Estimates for ideal, clean interfaces

surrogate r²SCAN+rVV10 run on Pm3̄n V₃Ge(110) deposited on Cmcm BaPd(010) finished: work of separation W_sep = 1.8 J m-2
surrogate r²SCAN+rVV10 run on C2/m Ni₃Sn₄(001) deposited on Fm3̄m Ar(111) (remark: this method failed a lab check: work of separation) finished: work of separation W_sep = 0.2 J m-2
surrogate r²SCAN+rVV10 run on Pm3̄m YZn(100) deposited on Fd3̄m Ge(110) (remark: this method failed a lab check: work of separation) finished: work of separation W_sep = 2.8 J m-2
surrogate r²SCAN+rVV10 run on Pm-3m LuPd(110) on Pnma Ni2Si(101) finished: work of separation W_sep = 3.4 J m-2
surrogate r²SCAN+rVV10 run on NiAl(110) on VB(111) (CrB structure) (remark: this method has passed no lab check, and failed one on pairs that react) finished: work of separation W_sep = 3.9 J m-2
surrogate r²SCAN+rVV10 run on Im3̄m Cs(110) deposited on Pm3̄m AuZn(100) finished: work of separation W_sep = 1 J m-2
surrogate r²SCAN+rVV10 run on P63/mmc TaS2(0001) on P-4m2 AlGaAs2(100) [zincblende (110)] (remark: this method failed a lab check: work of separation) finished: work of separation W_sep = 0.4 J m-2
surrogate r²SCAN+rVV10 run on film of La(001) on LaAlO₃(112̄0) (remark: this method failed a lab check: a work of adhesion's change between two substrates) finished: work of separation W_sep = 1.4 J m-2
surrogate r²SCAN+rVV10 run on P2₁/m MoTe₂(001) deposited on P6₃/mmc Ti(0001) finished: work of separation W_sep = 2.1 J m-2
surrogate r²SCAN+rVV10 run on Pm-3m TmAu(110) on I4/mmm CsAuCl3(001) (remark: this method failed a lab check: work of separation) finished: work of separation W_sep = 1.2 J m-2
surrogate r²SCAN+rVV10 run on Pmn2₁ Ag₃AsS₄(010) deposited on Fmmm Rb₂P₃(111) finished: work of separation W_sep = 0.6 J m-2
surrogate r²SCAN+rVV10 run on P6₂22 NbSi₂(0001) deposited on I4/mmm Pt₂Si(101) finished: work of separation W_sep = 3.5 J m-2